Estimates from a network trained on simulations (not simulated directly)

According to ML-r²SCAN+rVV10 with HSE06 band edges, the cubic AgCl(100)/orthorhombic AlGaN$_2$(100) [wurtzite (11-20)] interface has a ΔE$_v$ (AgCl relative to AlGaN$_2$) of -0.42 eV.

According to ML-r²SCAN+rVV10 with HSE06 band edges, the tetragonal SrO$_2$(001)/orthorhombic PbZrO$_3$(001) interface has a ΔE$_v$ (SrO$_2$ relative to PbZrO$_3$) of -0.46 eV.

According to ML-r²SCAN+rVV10 with HSE06 band edges, the tetragonal ZnSnP$_2$(110)/cubic ErNiSb(110) interface (remark: 4f levels left out) has a ΔE$_v$ (ZnSnP$_2$ relative to ErNiSb) of -0.58 eV.

According to ML-r²SCAN+rVV10 with HSE06 band edges, the orthorhombic ThS$_2$(001)/orthorhombic Ta$_3$N$_5$(110) interface has a ΔE$_v$ (ThS$_2$ relative to Ta$_3$N$_5$) of 0.51 eV.

According to ML-r²SCAN+rVV10 with HSE06 band edges, Fm-3m BaO(100) on Fm-3m Tl2PtCl6(111) has a ΔE$_v$ (BaO relative to Tl$_2$PtCl$_6$) of 1.58 eV.

According to ML-r²SCAN+rVV10 with HSE06 band edges, the tetragonal MgGeAs$_2$(001)/cubic BaO(100) interface has a ΔE$_v$ (MgGeAs$_2$ relative to BaO) of 1.49 eV.

According to ML-r²SCAN+rVV10 with HSE06 band edges, Immm CsS(010) on F-43m GaAs(111)A, fit 3 has a ΔE$_v$ (CsS relative to GaAs) of -0.75 eV.

At the ML-r²SCAN+rVV10 with HSE06 band edges level, Fm-3m Mg2Sn(110) on Aea2 Si2CN4(100), fit 2 shows a ΔE$_v$ (Mg$_2$Sn relative to Si$_2$CN$_4$) of 3.11 eV.

At the ML-r²SCAN+rVV10 with HSE06 band edges level, the orthorhombic ZrO$_2$(210)/monoclinic Te$_2$O$_5$(001) interface shows a ΔE$_v$ (ZrO$_2$ relative to Te$_2$O$_5$) of 0.19 eV.

According to ML-r²SCAN+rVV10 with HSE06 band edges, P-3m1 La2O2S(01-11) on Im-3 CoSb3(110) has a ΔE$_v$ (La$_2$O$_2$S relative to CoSb$_3$) of -2.26 eV.

According to ML-r²SCAN+rVV10 with HSE06 band edges, the orthorhombic Rb$_2$Se$_3$(010)/cubic ZnSe(100) interface, lattice match 2 has a ΔE$_v$ (Rb$_2$Se$_3$ relative to ZnSe) of -0.11 eV.

At the ML-r²SCAN+rVV10 with HSE06 band edges level, the rhombohedral RbLuS$_2$(0001)/cubic BP(110) interface shows a ΔE$_v$ (RbLuS$_2$ relative to BP) of 0.90 eV.

At the ML-r²SCAN+rVV10 with HSE06 band edges level, the hexagonal MgMoN$_2$(0001)/tetragonal SrMoO$_4$(112) interface shows a ΔE$_v$ (MgMoN$_2$ relative to SrMoO$_4$) of 4.90 eV.

According to ML-r²SCAN+rVV10 with HSE06 band edges, the cubic SrTiO$_3$(100)/tetragonal BaHfN$_2$(001) interface has a ΔE$_v$ (SrTiO$_3$ relative to BaHfN$_2$) of -1.27 eV.

According to ML-r²SCAN+rVV10 with HSE06 band edges, the cubic SrTe(100)/orthorhombic Sb$_2$S$_3$(100) interface has a ΔE$_v$ (SrTe relative to Sb$_2$S$_3$) of 0.91 eV.

According to ML-r²SCAN+rVV10 with HSE06 band edges, the cubic SnTe(110)/cubic GaP(110) interface has a ΔE$_v$ (SnTe relative to GaP) of 0.89 eV.

At the ML-r²SCAN+rVV10 with HSE06 band edges level, the trigonal Te(10-10)/tetragonal GeO$_2$(100) interface, lattice match 2 shows a ΔE$_v$ (Te relative to GeO$_2$) of 4.09 eV.

According to ML-r²SCAN+rVV10 with HSE06 band edges, the rhombohedral Ga$_2$O$_3$(01-12)/rhombohedral GeSb$_2$Te$_4$(0001) interface has a ΔE$_v$ (Ga$_2$O$_3$ relative to GeSb$_2$Te$_4$) of -2.92 eV.

According to ML-r²SCAN+rVV10 with HSE06 band edges, I-42d ZnSnP2(110) on P-3m1 SnSe2(0001) has a ΔE$_v$ (ZnSnP$_2$ relative to SnSe$_2$) of 0.58 eV.

According to ML-r²SCAN+rVV10 with HSE06 band edges, P-4m2 AlInAs2(100) [zincblende (110)] on Immm RbO(011), fit 3 has a ΔE$_v$ (AlInAs$_2$ relative to RbO) of -0.37 eV.

At the ML-r²SCAN+rVV10 with HSE06 band edges level, the rhombohedral RbLuS$_2$(10-14)/tetragonal SrS$_2$(001) interface shows a ΔE$_v$ (RbLuS$_2$ relative to SrS$_2$) of 0.53 eV.

At the ML-r²SCAN+rVV10 with HSE06 band edges level, the hexagonal LiO(0001)/trigonal Pr$_2$O$_3$(0001) interface (remark: 4f levels left out) shows a ΔE$_v$ (LiO relative to Pr$_2$O$_3$) of 1.03 eV.

According to ML-r²SCAN+rVV10 with HSE06 band edges, the tetragonal CuInS$_2$(110)/rhombohedral RbDyO$_2$(10-11) interface (remark: 4f levels left out) has a ΔE$_v$ (CuInS$_2$ relative to RbDyO$_2$) of 1.26 eV.

At the ML-r²SCAN+rVV10 with HSE06 band edges level, P63mc CdS(10-10) on P42/mnm NiF2(110), fit 2 shows a ΔE$_v$ (CdS relative to NiF$_2$) of 1.85 eV.

According to ML-r²SCAN+rVV10 with HSE06 band edges, the rhombohedral CaSnF$_6$(01-12)/trigonal Mg$_4$Ta$_2$O$_9$(0001) interface has a ΔE$_v$ (CaSnF$_6$ relative to Mg$_4$Ta$_2$O$_9$) of -4.55 eV.

According to ML-r²SCAN+rVV10 with HSE06 band edges, R-3 In6WO12(12-3-1) on Fd-3m Si(100) has a ΔE$_v$ (In$_6$WO$_{12}$ relative to Si) of -3.17 eV.

According to ML-r²SCAN+rVV10 with HSE06 band edges, P63/mmc BaNiO3(10-10) on P42/mnm MgF2(100) has a ΔE$_v$ (BaNiO$_3$ relative to MgF$_2$) of 4.84 eV.

At the ML-r²SCAN+rVV10 with HSE06 band edges level, the tetragonal SrO$_2$(001)/cubic Mg$_3$NF$_3$(100) interface shows a ΔE$_v$ (SrO$_2$ relative to Mg$_3$NF$_3$) of -0.25 eV.

At the ML-r²SCAN+rVV10 with HSE06 band edges level, the cubic CdF$_2$(111)/tetragonal Ca$_4$As$_2$O(001) interface shows a ΔE$_v$ (CdF$_2$ relative to Ca$_4$As$_2$O) of -4.72 eV.

According to ML-r²SCAN+rVV10 with HSE06 band edges, the cubic Cu$_3$NbSe$_4$(110)/cubic Ge(111) interface has a ΔE$_v$ (Cu$_3$NbSe$_4$ relative to Ge) of -1.16 eV.

According to ML-r²SCAN+rVV10 with HSE06 band edges, the orthorhombic Y$_3$TaO$_7$(100)/cubic CuI(110) interface has a ΔE$_v$ (Y$_3$TaO$_7$ relative to CuI) of -2.10 eV.

According to ML-r²SCAN+rVV10 with HSE06 band edges, the rhombohedral La$_4$Ti$_3$O$_{12}$(10-14)/tetragonal WO$_3$(001) interface has a ΔE$_v$ (La$_4$Ti$_3$O$_{12}$ relative to WO$_3$) of 0.94 eV.